Learned estimates of DFT results for materials that may not exist.

With ML-r2SCAN+rVV10 with HSE06 band edges, we obtain for SnSe(100) [Pnma] with an YTaO₄(001) overlayer a valence band offset of YTaO₄ with respect to SnSe of -3.85 eV.
Calculations on Bi₂Al₄O₉(001) with a Bi₂O₂Se(103) overlayer, lattice match 2 with ML-r2SCAN+rVV10 with HSE06 band edges yield a valence band offset of Bi₂O₂Se with respect to Bi₂Al₄O₉ of 1.11 eV.
Calculations on Y₂MoO₆(100) with a RbN₃(001) overlayer with ML-r2SCAN+rVV10 with HSE06 band edges yield a valence band offset of RbN₃ with respect to Y₂MoO₆ of 0.45 eV.
Calculations on F-43m BP(110) on R-3m TlSbTe2(10-14) with ML-r2SCAN+rVV10 with HSE06 band edges yield a valence band offset of BP with respect to TlSbTe₂ of -0.65 eV.
Calculations on rhombohedral InSe(0001) with a Ba₂ZnAs₂(010) overlayer with ML-r2SCAN+rVV10 with HSE06 band edges yield a valence band offset of Ba₂ZnAs₂ with respect to InSe of 1.32 eV.
Calculations on Bi₂OS₂(001) with a SrZn₂As₂(0001) overlayer with ML-r2SCAN+rVV10 with HSE06 band edges yield a valence band offset of SrZn₂As₂ with respect to Bi₂OS₂ of 1.19 eV.
Calculations on ZnF₂(100) with a ThSe₂(001) overlayer with ML-r2SCAN+rVV10 with HSE06 band edges yield a valence band offset of ThSe₂ with respect to ZnF₂ of 4.63 eV.
Calculations on 6H SiC(0001)B on P42/mnm TiO2(100) with ML-r2SCAN+rVV10 with HSE06 band edges yield a valence band offset of SiC with respect to TiO₂ of 1.38 eV.
Calculations on P42/mnm ZnF2(100) on Fd-3m Ge(100), fit 2 with ML-r2SCAN+rVV10 with HSE06 band edges yield a valence band offset of ZnF₂ with respect to Ge of -5.11 eV.
Calculations on R-3m Sr2NBr(10-14) on Fm-3m Na2Se(111) with ML-r2SCAN+rVV10 with HSE06 band edges yield a valence band offset of Sr₂NBr with respect to Na₂Se of 1.05 eV.
With ML-r2SCAN+rVV10 with HSE06 band edges, we obtain for I-42m Zr3GeO8(001) on C2/c ZnSiO3(110) a valence band offset of Zr₃GeO₈ with respect to ZnSiO₃ of -0.01 eV.
Calculations on GaP(100) with a Ba₂ZrO₄(001) overlayer with ML-r2SCAN+rVV10 with HSE06 band edges yield a valence band offset of Ba₂ZrO₄ with respect to GaP of -2.49 eV.